Approximate values from a learned model for known or invented materials (not simulated directly).

When the interface of β-In0.25Ga1.75O3 with β-Al1.25Ga0.75O3, (010) orientation, at the in-plane lattice constant of β-Al1.25Ga0.75O3 is calculated with an ML model of a dielectric-dependent hybrid + spin-orbit coupling (remark: this method failed a lab check), the valence band offset of β-In0.25Ga1.75O3 with respect to β-Al1.25Ga0.75O3 is 0.1 eV.
When grossite CaAl4O7(110)/orthorhombic Bi2GeO5(100) is calculated with ML-r²SCAN+rVV10 with HSE06 band edges, the valence band offset of CaAl4O7 with respect to Bi2GeO5 is -0.3 eV.
We ran ML-r²SCAN+rVV10 on a La(111) coating on calcium hexaboride-structured YB6(111) (remark: this method failed a lab check) and found that its work of interfacial separation per unit area is 2.2 J m⁻².
We ran ML-r²SCAN+rVV10 on amorphous Si41C31B14N14 at 2.023 g/cm³ (remark: a learned potential made the glass) and found that its elastic modulus is 134 GPa.